Surrogate-model predictions

Formula & Space group & Case & Method & Remark & Energy of the -1/-3 transition above the valence band top [eV] \\
\hline
HfO2 & Pca21 & nearest-neighbor pair of a Sn_Hf substitution and indium in place of one hafnium atom & ML-predicted HSE06 & shallow levels aren't counted & 4.77 \\